Estimates, from a fitted model

Columns: ML-estimated Debye characteristic temperature [K]; ML-estimated heat of formation [eV/atom]
CeC4W4: 401 -0.25
LuSb2Pt2: 186 -0.85
NiNdSi: 268 -0.77
HfNi10Mo2: 406 -0.20
HfK2Al: 144 0.04
Sb2RhW: 246 -0.23
Nd2LiO6Cl: 376 -2.35
Zn2Ag3PO6: 276 -1.44
SrAlSb: 255 -0.67
SrCo2In9: 210 -0.18
LaCo4Ni12 (Im-3): 399 -0.13
CrGd0.75La0.25Sb3: 237 -0.61
Mo0.99Re0.01: 453 -0.02
Sc2GaF9: 472 -3.82
Mg2Cd: 278 -0.08
Ag0.44In0.56 (Fm-3m): 156 -0.05
Ni3Tl0.4K1.6S2: 226 -0.61
LuAgPt4: 245 -0.61
Nb0.6Mn2.4: 419 -0.11
LaNiPSe: 284 -1.40
CsCa3PI4: 155 -1.72
ErZnGa (P6_3/mmc): 326 -0.59
Co2CuSe4: 254 -0.38
Ca2As2Co2CuO2: 299 -1.36